Output of a DFT surrogate for possibly hypothetical materials

ML-DFT-r2SCAN run on ScTi5Nb3Co3 [P-1, no. 2] finished: lowest plasmon = 15 eV
ML-r²SCAN+rVV10 shifted to the HSE06 gap run on CaY2Se4 [P2/m, no. 10] finished: direct absorption at 589 nm = 0 per μm
ML-DFT-r2SCAN run on RbIrSO6 [P312, no. 149] finished: formation energy with spin-orbit coupling = -1.2 eV/atom
ML-DFT-r2SCAN run on Fr2PtF6 [P-3m1, no. 164] finished: hydrostatic bulk modulus = 27 GPa
ML-DFT-r2SCAN run on Ca2Ga5Si [P-42m, no. 111] finished: daylight through a 10 nm film = 16 %
ML-DFT-r2SCAN run on AgSbF4 [P21/c] finished: distance to the next conduction band = 0.3 eV
ML-DFT-r2SCAN run on ZrCu3Zn [Cc] finished: plasmonic quality −ε1/ε2 at 633 nm = 0.3
ML-r²SCAN+rVV10 run on KSrCaYTe4 [R3m, no. 160], at 300 K finished: tunnelling percent of conductivity = 3
ML-r²SCAN+U run on Ba2MnHfO6 [I4/m, no. 87] finished: electron density of states mass = 3 m_e
ML-DFT-r2SCAN run on VIr2 [Cmmm, no. 65] finished: bulk over shear modulus = 1.8
ML-DFT-r2SCAN run on Sc3MnRh2 [P4/mmm] finished: magnetisation = 0.21 T
ML-DFT-r2SCAN run on CuPt2Te2 [Ibam, no. 72] finished: reflectance (650 nm) = 57 %